Estimated by a model fitted to DFT

{"compound": "Ni3Si(111)/Ti2AlC(0001) interface", "method": "ML-estimated r²SCAN+rVV10", "W_sep [J/m^2]": 5.04}
{"compound": "cubic CdS(110)/ZnAl2O4(110) interface", "method": "ML-estimated r²SCAN+rVV10", "W_sep [J/m^2]": 0.99}
{"compound": "P42/mnm MoO2(100) on P6/mmm ZrB2(11-20)", "method": "ML-estimated r²SCAN+rVV10", "W_sep [J/m^2]": 2.52}
{"compound": "Pnma TiB(101) on Fm-3m TbTe(100)", "method": "ML-estimated r²SCAN+rVV10", "W_sep [J/m^2]": 2.09}
{"compound": "R-3m Y2C(0001) on P63/mmc LiO(10-10)", "method": "ML-estimated r²SCAN+rVV10", "remark": "this method failed a lab check: work of separation", "W_sep [J/m^2]": 5.56}
{"compound": "Nb3Au(100)/ScPd3(100) interface", "method": "ML-estimated r²SCAN+rVV10", "W_sep [J/m^2]": 4.04}
{"compound": "Ni2Si(100)/NbRu(110) interface", "method": "ML-estimated r²SCAN+rVV10", "W_sep [J/m^2]": 4.38}
{"compound": "RuAl(100)/Co2Si(001) interface", "method": "ML-estimated r²SCAN+rVV10", "W_sep [J/m^2]": 4.85}
{"compound": "NiAl(110)/Ti-terminated Ti3AlC2(0001) (312 MAX type)", "method": "ML-estimated r²SCAN+rVV10", "remark": "this method has passed no lab check, and failed one on pairs that react", "W_sep [J/m^2]": 4.08}
{"compound": "SnF3(100)/PbF4(001) interface", "method": "ML-estimated r²SCAN+rVV10", "W_sep [J/m^2]": 0.63}
{"compound": "CuAu(101)/RuB2(001) interface", "method": "ML-estimated r²SCAN+rVV10", "W_sep [J/m^2]": 3.1}
{"compound": "Ti3SiC2(10-12)/ScB2(10-11) interface", "method": "ML-estimated r²SCAN+rVV10", "W_sep [J/m^2]": 3.69}
{"compound": "RbLaS2(10-14)/ZrS2(0001) interface", "method": "ML-estimated r²SCAN+rVV10", "W_sep [J/m^2]": 0.39}
{"compound": "Ti2GaN(0001)/Ru7B3(10-10) interface", "method": "ML-estimated r²SCAN+rVV10", "W_sep [J/m^2]": 5.77}
{"compound": "TmTl(100)/Pd(100) interface", "method": "ML-estimated r²SCAN+rVV10", "W_sep [J/m^2]": 4.44}
{"compound": "Ag2GeS3(100)/Ca4Bi2O(001) interface", "method": "ML-estimated r²SCAN+rVV10", "W_sep [J/m^2]": 0.96}